Estimates for ideal, clean interfaces

the Y₃TaO₇ (010)/Sr₂ZnN₂ (001) interface was studied in ML-predicted r²SCAN+rVV10, where its work of separation equals 1 J/m².
the Ca (110)/HfIr₃ (111) interface was studied in ML-predicted r²SCAN+rVV10, where its work of separation equals 2.6 J/m².
Within ML-predicted r²SCAN+rVV10, the ZrPtGe (100)/PtAl (100) interface is found to have a work of separation of 3.49 J/m².
the Rb₂S (110)/rhombohedral BaTiO₃ (11-20) interface was studied in ML-predicted r²SCAN+rVV10, where its work of separation equals 0.82 J/m².
Within ML-predicted r²SCAN+rVV10, the LaZn (100)/NbB (111) interface is found to have a work of separation of 3.29 J/m².
Within ML-predicted r²SCAN+rVV10, the Cu₃Sn (001)/Pt (100) interface is found to have a work of separation of 3.77 J/m².
Within ML-predicted r²SCAN+rVV10, the RuO₂ (101)/NbFeSb (110) interface (remark: this method failed a lab check: work of separation) is found to have a work of separation of 2.95 J/m².
the NbRh₃ (100)/PdTe (10-10) interface was studied in ML-predicted r²SCAN+rVV10, where its work of separation equals 2.93 J/m².
the Mo₂B (101)/TiSi₂ (021) [Cmcm] interface was studied in ML-predicted r²SCAN+rVV10, where its work of separation equals 4.36 J/m².
the GaP (110)/ScF₃ (110) interface was studied in ML-predicted r²SCAN+rVV10, where its work of separation equals 0.93 J/m².
the Rb₂S₃ (100)/Cu₃VS₄ (110) interface was studied in ML-predicted r²SCAN+rVV10, where its work of separation equals 0.83 J/m².
Within ML-predicted r²SCAN+rVV10, the TiRu (110)/ScAlO₃ (001) interface (remark: this method failed a lab check: work of separation) is found to have a work of separation of 2.59 J/m².
Within ML-predicted r²SCAN+rVV10, the ThN (110)/NiSi (111) interface is found to have a work of separation of 3.16 J/m².
the In (101)/BaMg₂As₂ (0001) interface was studied in ML-predicted r²SCAN+rVV10 (remark: this method failed a lab check: work of separation), where its work of separation equals 0.78 J/m².
the PdHg (101)/Mo₂N (001) interface was studied in ML-predicted r²SCAN+rVV10, where its work of separation equals 2.54 J/m².
Within ML-predicted r²SCAN+rVV10, the MgCN₂ (01-12)/Ba₄As₂O (001) interface is found to have a work of separation of 0.56 J/m².
the TaN (11-20) [P-6m2]/V₃Sb (100) interface was studied in ML-predicted r²SCAN+rVV10, where its work of separation equals 4.6 J/m².
Pm-3n W(111) on P63/mmc AlTi4N3(0001) was studied in ML-predicted r²SCAN+rVV10, where its work of separation equals 5.2 J/m².
Within ML-predicted r²SCAN+rVV10, Fm-3m DyH2(110) on F-43m CdTe(110) (remark: this method failed a lab check: work of separation) is found to have a work of separation of 1.06 J/m².
the NaLuS₂ (10-14)/In₂S₃ (001) interface was studied in ML-predicted r²SCAN+rVV10, where its work of separation equals 0.95 J/m².
Within ML-predicted r²SCAN+rVV10, the tetragonal BaTiO₃ (100)/BaMgF₄ (010) interface is found to have a work of separation of 1.07 J/m².
the LaRu₂ (111)/NbTe₄ (111) interface was studied in ML-predicted r²SCAN+rVV10, where its work of separation equals 2.44 J/m².
the Zr₂InN (10-10)/HoTl (110) interface was studied in ML-predicted r²SCAN+rVV10, where its work of separation equals 1.63 J/m².
Within ML-predicted r²SCAN+rVV10, the Ca₃SnO (100)/NaBr (100) interface is found to have a work of separation of 0.43 J/m².
the TaSb₂ (001)/MgTiO₃ (01-12) interface was studied in ML-predicted r²SCAN+rVV10 (remark: this method failed a lab check: work of separation), where its work of separation equals 2.36 J/m².
R3m Ga3PO7(11-20) on I4/mmm Rb2CaH4(001) was studied in ML-predicted r²SCAN+rVV10, where its work of separation equals 1.38 J/m².
the CoSn₂ (101)/Nb₂C (100) interface was studied in ML-predicted r²SCAN+rVV10, where its work of separation equals 2.9 J/m².
P63/mmc Ti(0001) on P6/mmm BaAg5(11-21) was studied in ML-predicted r²SCAN+rVV10, where its work of separation equals 2.46 J/m².
Within ML-predicted r²SCAN+rVV10, the TiSe₂ (0001)/Pb (111) interface is found to have a work of separation of 0.67 J/m².
Within ML-predicted r²SCAN+rVV10, I-4 Ni3P(101) on R-3m Bi(01-12) is found to have a work of separation of 1.76 J/m².
the FeNi (001)/Zr (0001) interface was studied in ML-predicted r²SCAN+rVV10, where its work of separation equals 3.87 J/m².
the Cu₂CdSnS₄ (001)/PdS₂ (001) interface was studied in ML-predicted r²SCAN+rVV10, where its work of separation equals 0.46 J/m².